- Y3NiGe3 in Imm2: ML-DFT (r2SCAN) plasma energy 2.57 eV
- amorphous Hf55Al35Ta10 oxide: ML-r²SCAN with HSE06's shift (remark: a learned potential made the glass; this method failed a lab check) predicted E_Tauc 5.18 eV
- monoclinic ThHgN (100) in P2₁/m: ML-DFT (r2SCAN) vacuum work function 3.67 eV
- GaP in F-43m, interstitial H, in the growth that favours it most: ML-r²SCAN with HSE06 band edges (remark: further charges may be stable) defect formation energy E^f for a mid-gap Fermi level 2.34 eV
- amorphous Ga₁₆Zn₁₇Ge₁₃S₅₄: ML-r²SCAN+rVV10 (remark: a learned potential made the glass) formation energy per atom (E_form) -0.58 eV per atom
- tetragonal GaCe₂Te in P4/mmm: ML-DFT (r2SCAN) predicted bandgap 0.00 eV
- orthorhombic SnZnBaO₄ in Imma: ML-DFT (r2SCAN) effective mass of electrons 0.32 m_0
- triclinic SmNd₂PO₇ in P-1: ML-DFT (r2SCAN) average linear thermal expansion coefficient at 300 K 8.2 10⁻⁶/K
- tetragonal AlLa₂Si₄ (100) in I4/mmm: ML-DFT (r2SCAN) vacuum work function 3.66 eV
- RhBi on a 3C-SiC(001) substrate: ML-DFT (r2SCAN) specific interface energy γi 1.03 J/m^2
- tetragonal Ag₄MgBa₅ in P4/mmm: ML-r²SCAN+rVV10 ΔEf -0.17 eV per atom
- Nd3GaO6 in Pm-3m: ML-r²SCAN and HSE06 ion-clamped dielectric constant 4.16